Estimated by a model fitted to DFT

| compound | functional | remark | W_sep [J m-2] |
|---|---|---|---|
| trigonal SrSb2O6(11-20) with a hexagonal MoS2(0001) overlayer | ML-predicted r2SCAN+rVV10 | - | 0.34 |
| cubic Rh(100) with a hexagonal Hf(10-10) overlayer | ML-predicted r2SCAN+rVV10 | - | 6.11 |
| tetragonal Ni3P(100) with a hexagonal MnSb(10-10) overlayer | ML-predicted r2SCAN+rVV10 | - | 2.31 |
| cubic NdPt2(110) with a tetragonal MoB(001) overlayer | ML-predicted r2SCAN+rVV10 | - | 3.29 |
| Fm-3m Cu(100) on Cmcm TlI(001) | ML-predicted r2SCAN+rVV10 | this method failed a lab check: work of separation | 0.91 |
| Cu3Au(111) in contact with N-terminated Ta2N(−12−11) | ML-predicted r2SCAN+rVV10 | this method has passed no lab check, and failed one on pairs that react | 2.72 |
| K(110) in contact with HfSiO4(101) | ML-predicted r2SCAN+rVV10 | this method failed a lab check: a work of adhesion's change between two substrates | 0.92 |
| tetragonal Cu2ZnGeS4(001) with a hexagonal Re(10-10) overlayer | ML-predicted r2SCAN+rVV10 | this method failed a lab check: work of separation | 1.85 |
| hexagonal BaAgSb(10-12) with a tetragonal La2BiO2(101) overlayer | ML-predicted r2SCAN+rVV10 | this method failed a lab check: work of separation | 0.95 |
| Fm-3m Th(110) on P63mc ZnO(10-10) | ML-predicted r2SCAN+rVV10 | this method failed a lab check: work of separation | 2.23 |
| cubic BaZrO3(100) with a tetragonal AlGaAs2(100) [zincblende (110)] overlayer | ML-predicted r2SCAN+rVV10 | - | 1.11 |
| orthorhombic Ni2Si(100) with an orthorhombic HfSi(210) overlayer | ML-predicted r2SCAN+rVV10 | - | 3.4 |